A fitted model's guesses for materials that may not exist (not simulated directly):

Calculations on Cs3SmP2S8 (P21/c) with ML-r²SCAN and r²SCAN+rVV10 yield an electronic permittivity of 4.0.

With ML-r2SCAN, we obtain for KZnAlS3 (Cc, No. 9) an electronic permittivity by r2SCAN of 4.1.

Calculations on BaSmAgSe3 (Cmcm) with ML-r²SCAN and r²SCAN+rVV10 yield an electronic permittivity of 6.7.

With ML-r2SCAN, we obtain for La12Sb3PO28 (C2/m, No. 12) an electronic permittivity of 4.1.

With ML-HSE06, we obtain for germanium(II) selenide (P21/m, No. 11) an electronic permittivity of 17.

Calculations on ordered LiInTe0.5S1.5 (C2, No. 5) with ML-HSE06 yield an electronic permittivity of 5.1.

Calculations on Mg2TiAl5Si4O19 (P-1, No. 2) with ML-HSE06 yield an electronic permittivity of 2.9.

With ML-r²SCAN and r²SCAN+rVV10, we obtain for lanthanum tribromide (R-3, No. 148) an electronic permittivity of 3.6.

Calculations on Li3Ag4Cd6Ga7S20 (I-4) with ML-r2SCAN yield an electronic permittivity by r2SCAN of 5.5.

With ML-HSE06, we obtain for Cs2RuBr6 (Cmcm, No. 63) an electronic permittivity of 3.9.

Calculations on AgBiSnO4 (Imma, No. 74) with ML-HSE06 yield an electronic permittivity of 4.7.

With ML-HSEsol, we obtain for Ta2W2O11 (P-1, No. 2) an electronic permittivity of 4.6.

Calculations on Ag2MgGeS4 (Pc) with ML-r2SCAN yield an electronic permittivity by r2SCAN of 5.6.

Calculations on Ba4SnTe5 (I4/mmm, No. 139) with ML-r²SCAN and r²SCAN+rVV10 yield an electronic permittivity of 8.

Calculations on Rb3SbO4 (Pnma) with ML-HSE06 yield an electronic permittivity of 2.6.

Calculations on Mg(PO4)F (C2/c, No. 15) with ML-r²SCAN+U and HSE06 yield an electronic permittivity of 2.2.

Calculations on Rb2Pb2USe6 (C2/m, No. 12) with ML-r2SCAN yield an electronic permittivity by r2SCAN of 6.7.

Calculations on SrGd2SnO6 (R3, No. 146) with ML-HSE06 yield an electronic permittivity of 3.7.

Calculations on Ho2Cu(SeO4)2(TeO3)2 (P42/mnm, No. 136) with ML-HSE06 yield an electronic permittivity of 3.5.

Calculations on KPTeO6 (P312) with ML-HSE06 yield an electronic permittivity of 2.7.

Calculations on ordered Cd0.5Hg0.5Se0.5S0.5 (P21, No. 4) with ML-r2SCAN yield an electronic permittivity of 7.8.

With ML-r2SCAN, we obtain for Y4I3BrF4 (P1, No. 1) an electronic permittivity of 5.9.

Calculations on Mg8WO4(SO4)7 (Cm, No. 8) with ML-r2SCAN yield an electronic permittivity by r2SCAN of 2.5.

Calculations on ordered Mg0.5Zn0.5TeO3 (C2/c, No. 15) with ML-r2SCAN yield an electronic permittivity of 3.8.

With ML-r²SCANh, we obtain for Sr3HgNb2S9 (P-3m1, No. 164) an electronic permittivity of 10.

Calculations on Al10Cu2Hg3Se3O18 (P1, No. 1) with ML-r2SCAN yield an electronic permittivity of 4.7.

Calculations on RhSbS (P213, No. 198) with ML-r2SCAN yield an electronic permittivity of 18.

Calculations on Be4O3(SeO4) (P1) with ML-HSE06 yield an electronic permittivity of 2.7.

Calculations on YIn3Se6 (P21/m) with ML-r2SCAN yield an electronic permittivity by r2SCAN of 10.

With ML-PBEsol+U, we obtain for RbEu2F7 (Cmmm) an electronic permittivity of 2.5.

Calculations on Ac3GaOSe5 (Pnma, No. 62) with ML-r2SCAN yield an electronic permittivity by r2SCAN of 6.7.

Calculations on AlGe2AsO8 (Immm, No. 71) with ML-r2SCAN yield an electronic permittivity by r2SCAN of 4.0.